According to ML-r2SCAN+rVV10 with HSE06 band edges, a trigonal La2O3(0001)/hexagonal GaN(10-10) junction has a valence band offset ΔE_v (positive if lower in GaN) of -1.10 eV.
At the ML-r2SCAN+rVV10 with HSE06 band edges level, a cubic CsH(100)/monoclinic As2Te3(100) junction shows a valence band offset ΔE_v (positive if lower in As2Te3) of 0.29 eV.
At the ML-r2SCAN+rVV10 with HSE06 band edges level, a triclinic Ca2V2O7(001)/tetragonal GeO2(101) junction shows a valence band offset ΔE_v (positive if lower in GeO2) of -0.54 eV.
At the ML-r2SCAN+rVV10 with HSE06 band edges level, P63mc ZnO(0001)A on Fm-3m SrO(100) shows a valence band offset ΔE_v (positive if lower in SrO) of 0.23 eV.
At the ML-r2SCAN+rVV10 with HSE06 band edges level, a cubic ZnSe(111)A/rhombohedral Sr2NI(0001) junction shows a valence band offset ΔE_v (positive if lower in Sr2NI) of -0.20 eV.
At the ML-r2SCAN+rVV10 with HSE06 band edges level, a half-Heusler YPtSb(110)/tetragonal SnO2(100) junction, lattice match 2 shows a valence band offset ΔE_v (positive if lower in SnO2) of 3.63 eV.
At the ML-r2SCAN+rVV10 with HSE06 band edges level, a cubic Dy2O3(110)/rhombohedral B(11-20) junction, lattice match 2 (remark: 4f levels left out) shows a valence band offset ΔE_v (positive if lower in B) of -4.22 eV.
At the ML-r2SCAN+rVV10 with HSE06 band edges level, an orthorhombic Na2PtO2(001)/orthorhombic InS(010) junction, lattice match 2 shows a valence band offset ΔE_v (positive if lower in InS) of 1.03 eV.
At the ML-r2SCAN+rVV10 with HSE06 band edges level, Pnma MoO3(100) on P-3m1 TiS2(0001) shows a valence band offset ΔE_v (positive if lower in TiS2) of -2.65 eV.
According to ML-r2SCAN+rVV10 with HSE06 band edges, a cubic GaN(111)A/rhombohedral CaPtF6(01-12) junction has a valence band offset ΔE_v (positive if lower in CaPtF6) of 1.40 eV.
At the ML-r2SCAN+rVV10 with HSE06 band edges level, a rock-salt NdN(100)/cubic Si(110) junction (remark: 4f levels left out) shows a valence band offset ΔE_v (positive if lower in Si) of -0.32 eV.
According to ML-r2SCAN+rVV10 with HSE06 band edges, I4/mmm La2O2Te(103) on P4/nmm PrSF(001) (remark: 4f levels left out) has a valence band offset ΔE_v (positive if lower in PrSF) of 1.37 eV.
According to ML-r2SCAN+rVV10 with HSE06 band edges, P63/mmc BaNiO3(10-10) on P4/nmm LaSF(001) has a valence band offset ΔE_v (positive if lower in LaSF) of 0.44 eV.
At the ML-r2SCAN+rVV10 with HSE06 band edges level, a cubic RbBr(110)/cubic Si(100) junction, lattice match 3 shows a valence band offset ΔE_v (positive if lower in Si) of -3.28 eV.
At the ML-r2SCAN+rVV10 with HSE06 band edges level, Fm-3m SrF2(110) on P4/nmm SnO(001) shows a valence band offset ΔE_v (positive if lower in SnO) of -4.48 eV.
At the ML-r2SCAN+rVV10 with HSE06 band edges level, a tetragonal PrSF(001)/monoclinic Ga2O3(100) junction (remark: 4f levels left out) shows a valence band offset ΔE_v (positive if lower in Ga2O3) of 0.91 eV.